Machine-learning estimates, not calculations

formula & functional & remark & result \\
\hline
MgNb$_2$O$_6$(110) (Pbcn) on BaTe(100) (Fm$\bar{3}$m) & ML-predicted r²SCAN+rVV10 & - & ideal work of separation (W$_{sep}$) 0.77 J m⁻² \\
NdSb(100) (Fm$\bar{3}$m) on TaB(010) (Cmcm) & ML-predicted r²SCAN+rVV10 & - & ideal work of separation (W$_{sep}$) 2.9 J m⁻² \\
Cu(110) (Fm$\bar{3}$m) on GeO$_2$(01$\bar{1}$1) (P3$_1$21) & ML-predicted r²SCAN+rVV10 & this method failed a lab check: work of separation & ideal work of separation (W$_{sep}$) 2.24 J m⁻² \\
RuGe(100) (P2$_1$3) on HfO$_2$(110) (Fm$\bar{3}$m) & ML-predicted r²SCAN+rVV10 & - & ideal work of separation (W$_{sep}$) 1.36 J m⁻² \\
C2/m TaSb2(20-1) on R3m GeTe(11-20) & ML-predicted r²SCAN+rVV10 & this method failed a lab check: work of separation & ideal work of separation (W$_{sep}$) 0.57 J m⁻² \\
ScN(100) (Fm$\bar{3}$m) on CuInO$_2$(01$\bar{1}$2) (R$\bar{3}$m) & ML-predicted r²SCAN+rVV10 & - & ideal work of separation (W$_{sep}$) 1.91 J m⁻² \\
Fm-3m AcH2(111) on Pm-3n Nb3Pt(111) & ML-predicted r²SCAN+rVV10 & - & ideal work of separation (W$_{sep}$) 2.85 J m⁻² \\
VNi$_3$(112) (I4/mmm) on TmAu(111) (Pm$\bar{3}$m) & ML-predicted r²SCAN+rVV10 & - & ideal work of separation (W$_{sep}$) 3.28 J m⁻² \\
I4/mmm Gd2BiO2(001) on I4/mmm Pt2Si(100) & ML-predicted r²SCAN+rVV10 & - & ideal work of separation (W$_{sep}$) 2.88 J m⁻² \\
SrMg(100) (Pm$\bar{3}$m) on InAs(110) (F$\bar{4}$3m) & ML-predicted r²SCAN+rVV10 & this method failed a lab check: work of separation & ideal work of separation (W$_{sep}$) 1.46 J m⁻² \\
Zr(0001) on Li$_2$CO$_3$(001) & ML-predicted r²SCAN+rVV10 & this method failed a lab check: a work of adhesion's change between two substrates & separation work 0.62 J m⁻² \\
BiCuS$_2$(001) (Pnma) on CsO(010) (Immm) & ML-predicted r²SCAN+rVV10 & - & ideal work of separation (W$_{sep}$) 0.53 J m⁻² \\
Ba(110) on TiO2(101) (anatase structure) & ML-predicted r²SCAN+rVV10 & this method failed a lab check: a work of adhesion's change between two substrates & separation work 1.79 J m⁻² \\
Ca$_3$SnO(100) (Pm$\bar{3}$m) on TeO$_3$(10$\bar{1}$1) (R$\bar{3}$c) & ML-predicted r²SCAN+rVV10 & - & ideal work of separation (W$_{sep}$) 3.99 J m⁻² \\
P63/mmc Mg(0001) on R-3m HgIn(10-14) & ML-predicted r²SCAN+rVV10 & - & ideal work of separation (W$_{sep}$) 1.31 J m⁻² \\
WSe$_2$(0001) (P6$_3$/mmc) on SiS$_2$(010) (Ibam) & ML-predicted r²SCAN+rVV10 & - & ideal work of separation (W$_{sep}$) 0.23 J m⁻² \\